Estimated by a model fitted to DFT

Compound	Case	Method	Result
zinc-blende SiC	antisite carbon on the silicon sublattice paired with a germanium-for-silicon substitution (CSi–GeSi)	ML-estimated HSE	binding energy (neutral defects, positive if bound) 0.02 eV
monoclinic HfO₂	fluorine-for-oxygen substitution paired with the manganese interstitial (F_O–Mnᵢ)	ML-HSE	binding energy (F_O• + Mnᵢ•• → (F_O–Mnᵢ)•••, positive if bound) -0.4 eV